Estimates, from a fitted model

For each compound: ML-estimated elastic constant C11 [gigapascals]; ML-estimated volume per atom [Å^3]; ML-estimated isotropic shear modulus [GPa]; ML-estimated thermal conductivity [W m⁻¹ K⁻¹]; ML-estimated ΔH_f [eV/at.]
Sr$_2$NiCl$_6$ is 52 24.2 14.3 1.20 -2.19
O1.9S0.1 is 15 14.90 4.87 1.77 0.03
Mg$_{0.01}$TlNi$_{0.99}$F$_3$ is 130 13.83 38.3 2.28 -2.10
Cu$_{0.88}$Au$_{0.12}$ is 180 12.45 49.3 233 -0.03
TbB$_{4.8}$Br$_{1.2}$ is 300 12.47 72 20.9 -0.78
Ho2ZnO4 is 230 13.98 60 4.71 -3.31
Zr$_{0.95}$Hf$_{0.05}$B$_{12}$ is 450 7.78 195 48.2 -0.25
Ho2Sn2HCO9 is 220 11.86 51 1.87 -2.46